Estimated by a model fitted to DFT

formula; theory; work of separation [J m⁻²]
Fm-3m Li3Sb(100) on I41/a CaWO4(001); estimated r2SCAN+rVV10; 0.9
cubic PtAs2(110)/monoclinic HfS3(001) junction; estimated r2SCAN+rVV10; 0.4